According to ML-HSE06, BeMoF8 [Cmmm, #65] has an estimated bandgap energy of 4.50 eV. At the ML-HSE06 level, Be2Rb3KI2Br6 [P3m1, #156] shows an estimated bandgap energy of 4.88 eV. According to ML-G0W0 with spin-orbit coupling, SbON [P21/c] has an estimated bandgap energy of 2.95 eV. At the ML-HSE06 level, Sr3Mg2ZrInO8 [P63/mmc] shows an estimated bandgap energy of 0.36 eV. According to ML-HSE06, Y3Ta28Al7Te30 [P4/mmm] has an estimated bandgap energy of 0.00 eV. According to ML-HSE06, TiOHF [R3m, #160] has an estimated bandgap energy of 3.35 eV. According to ML-HSE06, Gd7ScMo12O48 [Cm] has an estimated bandgap energy of 5.17 eV. According to ML-HSE06, Ga4Na3KTe6 [C2/m, #12] has an estimated bandgap energy of 1.67 eV.